crystal; method; unrelaxed work of separation [J/m²]
NbSe2/ZrNCl monolayer contact; ML-r2SCAN+rVV10; 0.2
TiTe2/MoSe2 monolayer contact; ML-r2SCAN+rVV10; 0.3
monolayer PdSe2 on NiSi2(111); ML-r2SCAN+rVV10; 1.8
Cu(110)/ZrS2 monolayer contact; ML-r2SCAN+rVV10; 1.3
monolayer PdS2 on Td-MoTe2; ML-r2SCAN+rVV10; 0.3
Cu(110)/WSi2N4 monolayer contact; ML-r2SCAN+rVV10; 0.5
TiS2/SnS monolayer contact; ML-r2SCAN+rVV10; 0.4
Sn(101)/GaSe monolayer contact; ML-r2SCAN+rVV10; 0.3
TaC(100)/WSi2N4 monolayer contact; ML-r2SCAN+rVV10; 0.4
Ti2CCl2/SnSe2 monolayer contact; ML-r2SCAN+rVV10; 0.2
Pb(110)/MoSSe monolayer (Se side down) contact; ML-r2SCAN+rVV10; 0.4
Ta(110)/HfS2 monolayer contact; ML-r2SCAN+rVV10; 2.5
Re(0001)/MoTe2 monolayer contact; ML-r2SCAN+rVV10; 1.4
monolayer SnSe on Tl(10-10); ML-r2SCAN+rVV10; 0.5
monolayer arsenene on Au(111); ML-r2SCAN+rVV10; 0.8
monolayer ZrS3 on Pt3Sn(111); ML-r2SCAN+rVV10; 0.9
TaC(100)/SnO monolayer contact; ML-r2SCAN+rVV10; 0.7
Co(0001)/GaSe monolayer contact; ML-r2SCAN+rVV10; 0.8
Cd(0001)/ZrNCl monolayer contact; ML-r2SCAN+rVV10; 0.4
RuAl(110)/HfS2 monolayer contact; ML-r2SCAN+rVV10; 1.6
NiSi2(111)/BiOI monolayer contact; ML-r2SCAN+rVV10; 0.3
Cu(111)/TiS3 monolayer contact; ML-r2SCAN+rVV10; 1.3
VSe2/ZrS2 monolayer contact; ML-r2SCAN+rVV10; 0.3
TaN(100)/ZrSe2 monolayer contact; ML-r2SCAN+rVV10; 1.7
Cu3Au(111)/WS2 monolayer contact; ML-r2SCAN+rVV10; 0.7
Os(10-10)/InSe monolayer contact; ML-r2SCAN+rVV10; 3.6
Sb(01-12)/WS2 monolayer contact; ML-r2SCAN+rVV10; 0.3
Ir(100)/BiOCl monolayer contact; ML-r2SCAN+rVV10; 0.7
monolayer MoTe2 on Al(100); ML-r2SCAN+rVV10; 0.4
monolayer SnSe2 on MoSi2(110); ML-r2SCAN+rVV10; 2.3
RuAl(110)/ZrS2 monolayer contact; ML-r2SCAN+rVV10; 2.0
CuZn(110)/PtTe2 monolayer contact; ML-r2SCAN+rVV10; 1.0